A fitted model's guesses for possibly hypothetical materials:

With ML-r2SCAN with HSE06's shift, we obtain for a-Sb34Te8Se58 (remark: a learned potential made the glass; this method failed a lab check) a predicted Tauc gap of 1.16 eV.
Calculations on the (01-12) facet of BaGa2O4 (P3m1) (from the bulk band edges) with ML-DFT (r2SCAN) yield an ionization energy of 6.39 eV.